About these data: all values are estimated by a machine-learned model of the named method and are neither calculated nor measured. Some random noise has been added.

The ML-estimated HSE06 functional places the interstitial trapping energy (energy before capture minus energy after, neutral charge states throughout) for the complex formed when the Ni interstitial joins a monovacancy with one C substituted in its first shell in silicon at 3.76 eV.
Density functional theory with ML-estimated HSE06 puts the complex binding energy (sum of the two neutral formation energies minus that of the neutral pair) for the O vacancy and the Ta_In substitutional defect on neighbouring sites in bixbyite In2O3 at -1.2 eV.
When one N atom in place of a host Ge atom in the interfacial region of HfSi2/Ge(110) (remark: an idealized interface) is treated with ML-estimated r2SCAN, the interface segregation energy (lowest-energy interface site minus semiconductor bulk site) is about -2.71 eV.
With exchange and correlation described by ML-estimated HSE06, the pair binding energy (neutral charge states, negative if unbound) for a pair of adjacent defects in monolayer WSe2 comprising H at a site normally held by Se and Ni on the W sublattice is about 1.88 eV.
For a substitutional Al atom placed at the Ti3Cu4 (relaxed from COD 1525233)-on-Si(001) interface (remark: an idealized interface), the segregation energy (minimum dopant energy over interface sites minus its energy within the semiconductor) at the ML-estimated r2SCAN level of theory is -1.08 eV.
This section concerns Ag(111) on Ti-ended 211 MAX-type Ti2SC(0001) with 4.8 C atoms per square nanometre where the two meet (remark: not checked against measurements), whose work of adhesion (energy per area to part the interface into relaxed surfaces, leaving the impurity where the energy is lower) in ML-estimated r2SCAN is 1.74 J/m2.
The value we adopt for the ML-estimated r2SCAN interfacial segregation energy (energy at the preferred interface site, taking the semiconductor interior as zero) of an interstitial N atom at the V3Ge/Si(001) interface (remark: an idealized interface) is -1.9 eV.
Entry for substitutional Al on the Si site at the Si(111) face beneath a layer of WGe2 (remark: an idealized interface): ML-estimated r2SCAN segregation energy (negative when the best interface site is more stable than a site inside the semiconductor) = -1.3 eV.
Checked the ML-estimated HSE06 neutral complex binding energy for a complex of Pd on the Ge sublattice and an extra B atom between lattice sites at nearest-neighbour separation in SiGe and got about 2.9 eV.
Modelling the defect in silicon made by adding the O interstitial to a cluster of two Mg substituted next to a vacancy with ML-estimated HSE06, one finds that the trapping energy (energy released when the neutral cluster binds one more neutral interstitial) is about 2.2 eV.
The predicted binding energy for a single As atom replacing O as a nearest neighbour of the Co_i defect in Sc2O3 (remark: all defects neutral), using ML-estimated HSE06, is 3.8 eV.
The interface segregation energy (lowest-energy interface site minus semiconductor bulk site) for a single Cu interstitial at the interface that SiGe(110) forms with Sb (remark: an idealized interface), according to ML-estimated r2SCAN, is -1.13 eV.
Within ML-estimated HSE06, the complex binding energy (sum of the two neutral formation energies minus that of the neutral pair) for a vacant O site in the first coordination shell of Se at a site normally held by O in polar orthorhombic HfO2 comes to about 0.46 eV.
What does ML-estimated HSE06 give for the defect-defect binding energy of F at a site normally held by P as a nearest neighbour of the Cl-on-P substitution in GaP (F-43m) (remark: all defects neutral)? 1.0 eV.
